A fitted model's guesses for real and hypothetical materials (not first-principles results).

Y(0001) on a Sr-ended SrHfO$_3$(101) substrate
functional: ML-r2SCAN+rVV10 with HSE06 band edges
electron barrier: 1.1 eV

Cr(110) on MgO(110) (rock salt structure)
functional: ML-r2SCAN+rVV10 with HSE06 band edges
electron barrier: 2.5 eV

Au(001) on a La$_2$SiO$_5$(−101) substrate
functional: ML-r2SCAN+rVV10 with HSE06 band edges
electron barrier: 3.5 eV

Bi(0001) on Sc2Si2O7(110) (thortveitite structure)
functional: ML-r2SCAN+rVV10 with HSE06 band edges
electron barrier: 2.1 eV

Zn(0001) on a KBr(110) substrate
functional: ML-r2SCAN+rVV10 with HSE06 band edges
electron barrier: 2.5 eV

V(110) on a β-gallia-structured Ga$_2$O$_3$(010) substrate
functional: ML-r2SCAN+rVV10 with HSE06 band edges
electron barrier: 0.4 eV

Ce(001) on a LaAlO$_3$(10−14) substrate
functional: ML-r2SCAN+rVV10 with HSE06 band edges
electron barrier: 0.8 eV

Sn(100) on SrO(110) (rock salt structure)
functional: ML-r2SCAN+rVV10 with HSE06 band edges
electron barrier: 1.3 eV

Au(111) on CaZrO3(001) (orthorhombic perovskite structure)
functional: ML-r2SCAN+rVV10 with HSE06 band edges
electron barrier: 2.7 eV

Ir(111) on a K-ended KMgF$_3$(001) substrate
functional: ML-r2SCAN+rVV10 with HSE06 band edges
electron barrier: 6.2 eV

Cu$_3$Au(111) on a Sr-ended SrZrO$_3$(010) substrate
functional: ML-r2SCAN+rVV10 with HSE06 band edges
electron barrier: 2.3 eV

Rh(111) on a BeAl$_2$O$_4$(100) substrate
functional: ML-r2SCAN+rVV10 with HSE06 band edges
electron barrier: 5.6 eV

Ag(001) on a KMgF$_3$(110) substrate
functional: ML-r2SCAN+rVV10 with HSE06 band edges
electron barrier: 3.3 eV

Pd(001) on a Li$_2$O(110) substrate
functional: ML-r2SCAN+rVV10 with HSE06 band edges
electron barrier: 4.0 eV

Ni(001) on a LaAlO$_3$(10−10) substrate
functional: ML-r2SCAN+rVV10 with HSE06 band edges
electron barrier: 2.0 eV

Pt(111) on LiGaO2(010) (β-NaFeO2 structure)
functional: ML-r2SCAN+rVV10 with HSE06 band edges
electron barrier: 2.2 eV